## monoclinic V2Pd16RuPt3 (C2)
ML-r²SCAN results
plasma frequency: 3.14 eV

## tetragonal FeNiGa4 (P4/mcc)
ML-r²SCAN results
plasma frequency: 3.62 eV

## monoclinic Bi3SnSe6 (P21/m)
ML-r2SCAN+rVV10 results
plasma frequency: 1.22 eV

## triclinic ScHfIrAu (P1)
ML-r²SCAN results
plasma frequency: 3.59 eV

## cubic VCoCuIn (F-43m)
ML-r²SCAN results
plasma frequency: 1.98 eV

## monoclinic ScNb12Ru2Rh (C2/m)
ML-r²SCAN results
plasma frequency: 4.21 eV

## hexagonal Hf2Ti3Sn2 (P-6m2)
ML-r²SCAN results
plasma frequency: 1.89 eV

## monoclinic Sc4AgGe (C2/c)
ML-r²SCAN results
plasma frequency: 1.79 eV

## tetragonal Y2FeRh4P3 (P-4m2)
ML-r²SCAN results
plasma frequency: 2.09 eV

## orthorhombic ZnCd3Sn8Sb8 (Pnma)
ML-r2SCAN+rVV10 results
plasma frequency: 1.23 eV

## tetragonal Cu2NbBi (P4/mmm)
ML-r2SCAN+rVV10 results
plasma frequency: 4.79 eV

## Fe4Al5Ge (P4/mmm)
ML-r²SCAN results
plasma frequency: 3.17 eV

## orthorhombic DyPd2Rh (Pnma)
ML-r²SCAN results
plasma frequency: 3.00 eV

## Ta3Co8Ti (P-42c)
ML-r²SCAN results
plasma frequency: 2.51 eV

## cubic Ni7Pt (Fm-3m)
ML-r²SCAN results
plasma frequency: 6.18 eV

## tetragonal Ta3V2Zn3Au12 (I-4m2)
ML-r²SCAN results
plasma frequency: 2.61 eV